Machine-learning estimates:

Formula & Space group & System & Theory & Result \\
\hline
(100)-oriented Pb₂BaTeO₆ surface & #225 & from the bulk band edges & ML-HSE06 & ionization energy 5.62 eV \\
(100)-oriented HfN surface & #225 & - & ML-RPBE & adsorption energy of atomic nitrogen at the GGA-RPBE level 0.37 eV \\